Moreover, Mg2Ga0.08Sn0.92Se4 has an ML-estimated band gap of 2.41 eV.

Using tetragonal In5Zr2 (P4/mbm)? Its ML-estimated lattice constant c is 3.485 Å.

At room temperature the ML-estimated hardness of P4Ir3Pd is approximately 14 GPa.

It is known that Na8Ca19N7 has an ML-estimated volume per atom of 30 Å^3.